The (111) surface plane of Sm7VO4Se8 [Pbam] (from the bulk band edges) was studied in ML-HSE06 hybrid DFT (remark: 4f levels left out), where its ionization potential equals 5.55 eV.
B2(SO4)3 [P2_1/c] was studied in ML-r2SCAN+U, where its hole mass equals 17.7 m_e.